A machine-learned model estimated all of the following values to approximate the stated functional; they are not calculations or measurements. Some random noise has been added.

The ML-predicted r2SCAN data give the interface segregation energy for the Sn/SiGe(110) interface with the In-on-Si substitution (remark: an idealized interface) as -0.8 eV.
Checked the ML-predicted HSE06 pair stabilization energy (energy saved by combining two neutral defects into a neutral complex) for the nearest-neighbour pair of Cu substituting for Si and the Fe_Ge substitutional defect in SiGe and got about 0.44 eV.
For Pt at a site normally held by Si adjacent to the O_i defect in SiGe, the ML-predicted HSE06 binding energy (separated minus paired, all defects neutral) is about 0.7 eV.
For a system consisting of the interface between Sn(100) and HfGeO4(001) (scheelite structure) containing 6.4e14 Mg atoms per square centimetre (remark: not checked against measurements), the ML-predicted r2SCAN work of separation (relaxed, with the impurity staying on whichever surface gives the lower energy) is about 1.0 J/m².
For the complex formed when a single Al interstitial joins a vacancy whose nearest neighbours include one C in Si (Fd-3m) (remark: all defects neutral), we find the ML-predicted HSE06 stepwise interstitial binding energy to be 6.6 eV.
With ML-predicted r2SCAN, the relaxed interfacial work of separation for a film of Ni(001) on TiO2-ended cubic perovskite-type BaTiO3(001) with 7.6e14 P atoms per square centimetre at the interface (remark: not checked against measurements) is about 0.6 J/m2.
Estimated segregation energy (negative when the best interface site is more stable than a site inside the semiconductor) for an interface between Pt (fcc) and SiGe(110) containing the Al-on-Si substitution (remark: an idealized interface) (ML-predicted r2SCAN): -1.3 eV.
ML-predicted HSE06 interstitial detachment energy (cost of moving the added interstitial far from the cluster, all species neutral) for the vanadium interstitial trapped by a monovacancy with one Si substituted in its first shell in germanium: about 4.08 eV.
For the amorphous SnO2/Si(001) heterointerface hosting an extra Co atom between lattice sites (remark: an idealized interface; a learned potential made the glass), the ML-predicted r2SCAN bulk-to-interface segregation energy is about -0.69 eV.
The defect-defect binding energy obtained with ML-predicted HSE06 for interstitial C paired with the As-on-O substitution at nearest-neighbour distance in anatase TiO2 (remark: all defects neutral) is 1.3 eV.
When an interstitial Ta atom sitting between the Nb3Ge film and the Si(111) surface (remark: an idealized interface) is treated with ML-predicted r2SCAN, the segregation energy (best interface site versus semiconductor bulk, negative values favour pile-up) is about -3.40 eV.
Density functional theory with ML-predicted HSE06 puts the pairing energy (isolated neutral defects minus neutral pair, positive if bound) for the nearest-neighbour pair of one Mo atom in an interstitial position and a single P atom replacing O in monoclinic HfO2 at about 3.6 eV.
